ML-HSE06 predicts that Zr5Po4Te2H2Pb5 (Cm) has an estimated band gap of 0.3 eV. ML-r²SCAN predicts that Sc2RuIr3Ga4 (P-4m2) has a plasma frequency of 4.0 eV. ML-r2SCAN with HSE06 band edges predicts that a film of HfIr₃ on 3C-SiC (110) (remark: this method failed a lab check) has an electron barrier of 0.7 eV. ML-r2SCAN+rVV10 predicts that Li (110) on an Al-ended γ-LiAlO2-type LiAlO₂ (101) substrate (remark: this method failed a lab check) has a work of separation of 1.8 J/m². ML-r²SCAN predicts that the (100) surface of TlBiUO6 (Imma) has a surface energy of 0.5 J/m2. ML-RPBE predicts that the (110) surface plane of Ta₃Si (P4₂/n, no. 86) has an adsorption energy of N by RPBE of -1.6 eV. an ML model of the study of a defect (r2SCAN+rVV10, against HSE06's band edges) predicts that B in an interstitial position in CaBiSe₂F (P4/nmm, no. 129) (remark: further charges may be stable) has a defect's formation energy in mid-gap, under the growth that favours it of 1.1 eV. ML-r2SCAN+rVV10 predicts that the (11-2) surface plane of Ba₂ZnN₂ (C2/m, no. 12) has a surface energy of 0.6 J/m2. ML-r2SCAN+rVV10 gives Zr₂TiO₆ (P4₂/mnm, no. 136) a hole mass of 1.9 m_e. ML-r2SCAN and r2SCAN+rVV10 predicts that Al₄Sb₃As (I-42m, no. 121) has an electronic permittivity of 10. ML-r²SCAN predicts that an isolated Ti solute atom in fcc Cu has a heat of solution from its element of 0.3 eV. ML-r²SCAN predicts that the (101) surface plane of La₂Ga₂Al (C2/m, no. 12) has a surface energy of 0.9 J/m2. ML-HSE06 + SOC gives an InₓAl₁₋ₓP (x = 0.8125)/AlₓGa₁₋ₓAs (x = 0.4375) heterostructure, coherently strained to (001)-oriented InP (remark: this method failed a lab check) an electron barrier from the first layer into the second of 0.1 eV. ML-r2SCAN with HSE06 band edges gives RhBi on AlP(001) (remark: this method failed a lab check) an electron barrier of 0.8 eV. ML-r²SCAN gives (Ac,Po)Ox-inserted amorphous SiO₂/HfO₂ (inserted cations: 75% Ac, 25% Po) (remark: a learned potential made the glass; this method failed a lab check; the HfO2 is largely crystalline) a threshold shift of -0.88 V. ML-r²SCAN gives Y2PdPtSe6 (C2/m) an electron effective mass of 0.5 m_e.